According to an ML model of a dielectric-dependent hybrid+SOC, a PbHf0.25Sn0.75O3/Ba0.5Sr0.5ZrO3 heterostructure, (001) orientation, at the in-plane lattice constant of BaSn0.5Ge0.5O3 (remark: this method failed a lab check) has a CBO (second layer relative to the first layer) of 1.13 eV.

At the ML model of a dielectric-dependent hybrid+SOC level, a β-In0.25Ga1.75O3/β-Al1.25Ga0.75O3 heterostructure, (001) orientation, at the in-plane lattice constant of β-Al0.5Ga1.5O3 (remark: this method failed a lab check) shows a CBO (second layer relative to the first layer) of 1.33 eV.

At the ML model of a dielectric-dependent hybrid+SOC level, a KTaO3/CaTiO3 heterostructure, (001) orientation, at the in-plane lattice constant of CaTiO3 (remark: this method failed a lab check) shows a CBO (second layer relative to the first layer) of 0.32 eV.

According to an ML model of a dielectric-dependent hybrid+SOC, a β-Al0.5Ga1.5O3/β-Al0.5In0.25Ga1.25O3 heterostructure, (−201) orientation, at the in-plane lattice constant of β-Al0.5Ga1.5O3 (remark: this method failed a lab check) has a CBO (second layer relative to the first layer) of -0.10 eV.

At the ML model of a dielectric-dependent hybrid+SOC level, Ba0.5Sr0.5TiO3/PbSn0.5Ti0.5O3 on LaAl0.25Sc0.75O3(001) (remark: this method failed a lab check) shows a CBO (second layer relative to the first layer) of 0.48 eV.

According to an ML model of a dielectric-dependent hybrid+SOC, NaTaO3/KNb0.5Sb0.5O3 on LaGaO3(001) (remark: this method failed a lab check) has a CBO (second layer relative to the first layer) of 0.29 eV.

At the ML model of a dielectric-dependent hybrid+SOC level, a Sr0.5Pb0.5SnO3/Ba0.5Sr0.5TiO3 heterostructure, (001) orientation, at the in-plane lattice constant of Ba0.5Sr0.5TiO3 (remark: this method failed a lab check) shows a CBO (second layer relative to the first layer) of -0.39 eV.

At the ML model of a dielectric-dependent hybrid+SOC level, a NaNbO3/CaHf0.5Ti0.5O3 heterostructure, (001) orientation, at the in-plane lattice constant of Sr0.5Ca0.5TiO3 (remark: this method failed a lab check) shows a CBO (second layer relative to the first layer) of 1.38 eV.

According to an ML model of a dielectric-dependent hybrid+SOC, a LaScO3/LaSc0.75In0.25O3 heterostructure, (001) orientation, at the in-plane lattice constant of LaScO3 (remark: this method failed a lab check) has a CBO (second layer relative to the first layer) of 0.26 eV.

According to an ML model of a dielectric-dependent hybrid+SOC, a NaTa0.5Nb0.5O3/AgTaO3 heterostructure, (001) orientation, at the in-plane lattice constant of LaAl0.5Y0.5O3 (remark: this method failed a lab check) has a CBO (second layer relative to the first layer) of 0.24 eV.

At the ML model of a dielectric-dependent hybrid+SOC level, a β-AlIn0.25Ga0.75O3/β-Al1.5Ga0.5O3 heterostructure, (010) orientation, at the in-plane lattice constant of β-Al1.5Ga0.5O3 (remark: this method failed a lab check) shows a CBO (second layer relative to the first layer) of 1.02 eV.

At the ML model of a dielectric-dependent hybrid+SOC level, a β-Al0.75In0.5Ga0.75O3/β-Al1.5Ga0.5O3 heterostructure, (010) orientation, at the in-plane lattice constant of β-Ga2O3 (remark: this method failed a lab check) shows a CBO (second layer relative to the first layer) of 1.52 eV.

According to an ML model of a dielectric-dependent hybrid+SOC, NaSbO3/CaSnO3 on SrTiO3(001) (remark: this method failed a lab check) has a CBO (second layer relative to the first layer) of 1.90 eV.

According to an ML model of a dielectric-dependent hybrid+SOC, an YInO3/K0.5Ag0.5Ta0.75Sb0.25O3 heterostructure, (001) orientation, at the in-plane lattice constant of GdScO3 (remark: this method failed a lab check) has a CBO (second layer relative to the first layer) of -1.21 eV.

According to an ML model of a dielectric-dependent hybrid+SOC, a PbTiO3/LaScO3 heterostructure, (001) orientation, at the in-plane lattice constant of AgNbO3 (remark: this method failed a lab check) has a CBO (second layer relative to the first layer) of 2.82 eV.

According to an ML model of a dielectric-dependent hybrid+SOC, a Na0.5Ag0.5NbO3/LaAl0.75Sc0.25O3 heterostructure, (001) orientation, at the in-plane lattice constant of SrTiO3 (remark: this method failed a lab check) has a CBO (second layer relative to the first layer) of 2.83 eV.

According to an ML model of a dielectric-dependent hybrid+SOC, a Ba0.5Sr0.5Zr0.75Ti0.25O3/BiScO3 heterostructure, (001) orientation, at the in-plane lattice constant of PbSn0.5Ti0.5O3 (remark: this method failed a lab check) has a CBO (second layer relative to the first layer) of 0.07 eV.

At the ML model of a dielectric-dependent hybrid+SOC level, a CaZrO3/PbTiO3 heterostructure, (001) orientation, at the in-plane lattice constant of GdScO3 (remark: this method failed a lab check) shows a CBO (second layer relative to the first layer) of -2.25 eV.

At the ML model of a dielectric-dependent hybrid+SOC level, a SrSn0.75Ti0.25O3/PbTi0.5Ge0.5O3 heterostructure, (001) orientation, at the in-plane lattice constant of BaTiO3 (remark: this method failed a lab check) shows a CBO (second layer relative to the first layer) of -0.71 eV.

At the ML model of a dielectric-dependent hybrid+SOC level, a β-Al0.75Ga1.25O3/β-Al1.5In0.25Ga0.25O3 heterostructure, (010) orientation, at the in-plane lattice constant of β-AlGaO3 (remark: this method failed a lab check) shows a CBO (second layer relative to the first layer) of 0.14 eV.

At the ML model of a dielectric-dependent hybrid+SOC level, a BaHf0.5Ge0.5O3/AgNbO3 heterostructure, (001) orientation, at the in-plane lattice constant of PbZr0.5Sn0.5O3 (remark: this method failed a lab check) shows a CBO (second layer relative to the first layer) of -2.98 eV.

At the ML model of a dielectric-dependent hybrid+SOC level, a Ca0.5Pb0.5Hf0.25Sn0.75O3/SrSnO3 heterostructure, (001) orientation, at the in-plane lattice constant of Sr0.5Pb0.5ZrO3 (remark: this method failed a lab check) shows a CBO (second layer relative to the first layer) of -1.32 eV.

According to an ML model of a dielectric-dependent hybrid+SOC, a LaScO3/LaSc0.75Y0.25O3 heterostructure, (001) orientation, at the in-plane lattice constant of BiAl0.75Sc0.25O3 (remark: this method failed a lab check) has a CBO (second layer relative to the first layer) of 0.13 eV.

At the ML model of a dielectric-dependent hybrid+SOC level, a K0.5Na0.5TaO3/Sr0.5Ca0.5Hf0.25Sn0.75O3 heterostructure, (001) orientation, at the in-plane lattice constant of PbTiO3 (remark: this method failed a lab check) shows a CBO (second layer relative to the first layer) of 1.29 eV.